{"compound": "Ag4Cd3Ir", "space_group": "No. 99", "method": "ML-r2SCAN, from the Fermi surface", "direction-averaged plasma frequency [eV]": 5.87}
{"compound": "NiBiSbRhO8", "space_group": "Pca21", "method": "ML-r2SCAN+U", "plasma energy ħω_p [eV]": 0.53}
{"compound": "CoCr4V5", "space_group": "No. 123", "method": "ML-r2SCAN", "plasma energy ħω_p [eV]": 4.48}
{"compound": "Ni2TiIn", "space_group": "Pmma", "method": "ML-r2SCAN", "plasma energy ħω_p [eV]": 3.37}